Machine-learning estimates, not calculations

| crystal | method | remark | interfacial work of separation [J/m^2] |
|---|---|---|---|
| F-43m CuI(110) on Fddd Sc2S3(001) | ML-r2SCAN+rVV10 | - | 0.45 |
| Zr3Te(100) grown on silver copper sulfide (010) | ML-r2SCAN+rVV10 | this method failed a lab check: work of separation | 2.44 |
| zinc selenide (111)B grown on aluminum arsenide (111)A | ML-r2SCAN+rVV10 | - | 1.99 |
| SrNb4O6(001) grown on dihafnium sulfide (0001) | ML-r2SCAN+rVV10 | - | 2.49 |
| Pm-3m Po(100) on Fd-3m Si(100) | ML-r2SCAN+rVV10 | this method failed a lab check: work of separation | 1.14 |
| iron(110) bonded to zirconium carbide (001) (rock salt structure) | ML-r2SCAN+rVV10 | this method has passed no lab check, and failed one on pairs that react | 3.16 |
| fcc cobalt(111) grown on potassium(110) | ML-r2SCAN+rVV10 | - | 1.12 |
| Nb6C5(110) grown on digallium pentatelluride (100) | ML-r2SCAN+rVV10 | this method failed a lab check: work of separation | 2.09 |